Surrogate-model predictions

compound  theory  remark  work of separation [J/m²]
cubic TiC (100) on an orthorhombic TlF3 (010) substrate  ML-r2SCAN+rVV10  this method failed a lab check: work of separation  2.5
rhombohedral Bi (0001) on an orthorhombic HfTe5 (010) substrate  ML-r2SCAN+rVV10  -  0.3
cubic PbS (110) on a monoclinic BiSe2 (100) substrate  ML-r2SCAN+rVV10  -  0.8
tetragonal Ta2Se (001) on an orthorhombic BaI2 (100) substrate  ML-r2SCAN+rVV10  this method failed a lab check: work of separation  0.2
Fm-3m ErAs(100) on P-4m2 Si3Ge(110) [diamond structure (100)]  ML-r2SCAN+rVV10  this method failed a lab check: work of separation  1.3
hexagonal PtSb (10-11) on a tetragonal BaHI (001) substrate  ML-r2SCAN+rVV10  this method failed a lab check: work of separation  0.5
Al3Sc(111) on Ni2B(112) (CuAl2 structure)  ML-r2SCAN+rVV10  this method has passed no lab check, and failed one on pairs that react  3.9
cubic LuPd (100) on an orthorhombic KO (111) substrate  ML-r2SCAN+rVV10  this method failed a lab check: work of separation  0.5
trigonal Ti6O (0001) on an orthorhombic BaI2 (001) substrate  ML-r2SCAN+rVV10  this method failed a lab check: work of separation  1
orthorhombic MgGeN2 (100) on a cubic CaS (100) substrate  ML-r2SCAN+rVV10  -  0.9
hexagonal ZrB2 (11-20) on a tetragonal Ta2B (101) substrate  ML-r2SCAN+rVV10  -  4.7
fcc Pb (100) on a tetragonal Cu2HgGeS4 (001) substrate  ML-r2SCAN+rVV10  this method failed a lab check: work of separation  0.6
orthorhombic SrRuO3 (010) on an orthorhombic YSi (111) substrate  ML-r2SCAN+rVV10  -  4
PdSi (111) with a Be (0001) overlayer  ML-r2SCAN+rVV10  this method has passed no lab check, and failed one on pairs that react  2.3
I4/mcm Fe2B(001) on Fd-3m ZnAl2S4(100)  ML-r2SCAN+rVV10  this method failed a lab check: work of separation  2.2
half-Heusler TaRuSb (110) on a perovskite SrBiO3 (10-1) substrate  ML-r2SCAN+rVV10  -  3.7
Pmmn Ag3Sn(001) on P63/mmc Ru(10-11)  ML-r2SCAN+rVV10  -  3.3
C2/m CuAl(001) on Pm-3m CsAu(110)  ML-r2SCAN+rVV10  this method failed a lab check: work of separation  1.2
cubic Ar (100) on a SiO2 (001) [I-42d] substrate  ML-r2SCAN+rVV10  -  0.1
orthorhombic Si2N2O (110) on a spinel ZnCr2O4 (110) substrate  ML-r2SCAN+rVV10  -  2.1
CsCl-type NdCd (110) on a L12 VRh3 (100) substrate  ML-r2SCAN+rVV10  -  3.6
hexagonal TaB2 (10-11) on a rhombohedral SnSb2Te4 (0001) substrate  ML-r2SCAN+rVV10  this method failed a lab check: work of separation  0.8
hexagonal SrPd5 (10-10) on a TiO2 (101) [P42/mnm] substrate  ML-r2SCAN+rVV10  this method failed a lab check: work of separation  1.6
tetragonal CoPt (101) on an orthorhombic TaVO5 (010) substrate  ML-r2SCAN+rVV10  this method failed a lab check: work of separation  0.9
fluorite-type PrH2 (110) on an orthorhombic BaSiO3 (001) substrate  ML-r2SCAN+rVV10  this method failed a lab check: work of separation  0.8
hexagonal Ti2AlC (0001) on a trigonal SrMg2As2 (10-11) substrate  ML-r2SCAN+rVV10  this method failed a lab check: work of separation  1.8
Pm-3m RuAl(100) on R-3m RbTmS2(10-14)  ML-r2SCAN+rVV10  this method failed a lab check: work of separation  2.1
ScN (001) with a Be (0001) overlayer  ML-r2SCAN+rVV10  this method failed its lab check  1.4
Fm-3m HoS(100) on Cmcm CaAg(001)  ML-r2SCAN+rVV10  -  1.2
monoclinic Ag2ZnSiO4 (010) on a rhombohedral GeTe (11-20) substrate  ML-r2SCAN+rVV10  -  1
P42/mnm IrO2(100) on Fm-3m Ag(100)  ML-r2SCAN+rVV10  -  1.5
fcc Cu (110) on a C15 LuIr2 (110) substrate  ML-r2SCAN+rVV10  -  3.9